Machine-learning estimates, not calculations

Crystal & Method & Remark & Result \\
\hline
Na(110) deposited on scheelite-structured BaWO4(001) & surrogate r²SCAN+rVV10 & this method failed a lab check: a work of adhesion's change between two substrates & work of interfacial separation per unit area 0.47 J/m2 \\
ilmenite-type CaSnO3(10-14) with a marcasite-type OsSb2(110) overlayer & surrogate r²SCAN+rVV10 & - & interface separation energy 0.73 J/m2 \\
orthorhombic Cu2SnTe3(101) with a trigonal TiTe2(0001) overlayer & surrogate r²SCAN+rVV10 & - & interface separation energy 0.39 J/m2 \\
hexagonal WS2(0001) with a cubic ZrRu(100) overlayer & surrogate r²SCAN+rVV10 & this method failed a lab check: work of separation & interface separation energy 1.9 J/m2 \\